# ML estimates

Calculations on a (100)-oriented CdCS2 surface [Pmn2_1, #31] with ML-r2SCAN yield a γ_surf of 0.20 J/m2.

With ML-r²SCAN on a learned potential's paths, we obtain for migration of the aluminum interstitial in Gd3AlO6 [Cmc2_1, #36] (ion charge: 2, path: the easiest) a diffusion barrier of 1.09 eV.

With ML-r²SCAN+rVV10, we obtain for bilayer InC2NH2I (remark: this method failed a lab check) an ideal work of separation of 0.235 J/m2.

With ML-r²SCAN with HSE06 band edges, we obtain for MoNi3 on an InAlAs2(110) substrate (remark: this method failed a lab check) a barrier height ΦBn of 0.46 eV.

With ML-r2SCAN, we obtain for Ni2In3 on GaAs(110) an interfacial energy of 0.93 J/m2.

Calculations on an isolated Co solute atom in Pt [Fm-3m, #225] with ML-r2SCAN yield a dissolution energy from the elemental solute of -0.65 eV.

Calculations on an isolated Mn solute atom in Au [I4/mmm, #139] with ML-r2SCAN yield a dissolution energy from the elemental solute of -0.91 eV.

With ML-r²SCAN+rVV10 with HSE06 band edges, we obtain for Cu3Au(111)/HfGeO4(001) a barrier height ΦBn of 1.84 eV.

Calculations on the Sn(101)–monolayer BiOI interface with ML-r²SCAN+rVV10 with HSE06 band edges (remark: this method failed a lab check) yield a barrier height ΦBn of -0.37 eV.

With ML-PBE0, we obtain for MgAlF5 [Immm, #71] an ε∞ of 1.86.

With ML-r²SCAN with hybrid band edges, we obtain for a film of a-HfO2 on Ge (remark: a learned potential made the glass; this method failed a lab check) a conduction band offset (HfO2 relative to Ge) of 2.70 eV.

With ML-r²SCAN on a learned potential's paths, we obtain for migration of the mercury vacancy in HgTe [P3_221, #154] (ion charge: 1, path: the easiest) a diffusion barrier of 0.55 eV.

Calculations on YTe on an AlGaN2(000-1) substrate with ML-r2SCAN yield an interfacial energy of 0.50 J/m2.

Calculations on RbNaO [P6_3/mmc, #194] with ML-HSE06 yield an estimated Eg of 3.11 eV.

With ML-r²SCAN+rVV10, we obtain for amorphous Y65Al35 oxynitride with 37% N (remark: a learned potential made the glass) a Young's modulus of elasticity of 120 GPa.

Calculations on ZrMn6Al2Au18 [Cmmm, #65] with ML-r2SCAN yield an elastic shear modulus of 32.5 GPa.

Calculations on an Au(100)/hexagonal GaN(11-20) stack with ML-r²SCAN+rVV10 with HSE06 band edges (remark: this method failed a lab check) yield a barrier height ΦBn of 1.31 eV.

Calculations on a cubic TaN(100)/SiO2(101) (I-42d) stack with ML-r²SCAN+rVV10 with HSE06 band edges (remark: this method failed a lab check) yield a barrier height ΦBn of 2.94 eV.

Calculations on a (121)-oriented La5NCo4 surface [I4/m, #87] with ML-r2SCAN yield a work function of 2.67 eV.

Calculations on C7H4CoO2S [C2/c, #15] with ML-r²SCAN+rVV10 yield an estimated Eg of 1.63 eV.

Calculations on Pt3Si on a 4H-SiC(0001) substrate with ML-r²SCAN with HSE06 band edges (remark: this method failed a lab check) yield a barrier height ΦBn of 1.88 eV.

Calculations on the (001) surface of Zr3Sc2Ni36Sn13 [Pnc2] with ML-r2SCAN yield a H adsorption energy (r2SCAN) of -0.78 eV.

Calculations on Ni7AlSi2 [I4/mmm] with ML-r2SCAN yield an estimated Eg of 0.00 eV.

With an ML model of a dielectric-dependent hybrid with spin–orbit coupling, we obtain for the β-Ga2O3/β-Al0.75In0.5Ga0.75O3 heterojunction, pseudomorphic on β-Al0.25Ga1.75O3(−201) (remark: this method failed a lab check) a conduction band offset (β-Al0.75In0.5Ga0.75O3 relative to β-Ga2O3) of 0.18 eV.

Calculations on P63/mmc Mg(0001) on C2221 Y3TaO7(110) with ML-r²SCAN+rVV10 (remark: this method failed a lab check) yield a work of separation W_sep of 0.93 J/m2.

With ML-r2SCAN, we obtain for amorphous Cu63Mo37 (remark: a learned potential made the glass; the modulus is about 15% above a fully relaxed glass's) a Young's modulus of elasticity of 121 GPa.

With ML-r2SCAN, we obtain for the (221) surface of Pt3Zn [Pm-3m] a γ_surf of 1.74 J/m2.

Calculations on a film of a-Er0.7B0.3O1.5 on GaN with ML-r²SCAN with hybrid band edges (remark: a learned potential made the glass; this method failed a lab check; 4f levels left out) yield a conduction band offset (Er0.7B0.3O1.5 relative to GaN) of 2.18 eV.

With ML-r2SCAN, we obtain for Ti6C9N4 [P-1, #2] an estimated Eg of 0.00 eV.

With an ML model of a dielectric-dependent hybrid with spin–orbit coupling, we obtain for the La0.5Bi0.5InO3/CaZrO3 heterojunction, pseudomorphic on KTaO3(001) (remark: this method failed a lab check) a valence band offset (La0.5Bi0.5InO3 relative to CaZrO3) of 1.20 eV.

With ML-r²SCAN+rVV10 with HSE06 band edges, we obtain for an Au(100)/GdGaO3(100) stack (remark: this method failed a lab check; 4f levels left out) a barrier height ΦBn of 2.55 eV.

Calculations on the (001) surface of Ag5In3 [Cmmm] with ML-r2SCAN yield a work function of 4.27 eV.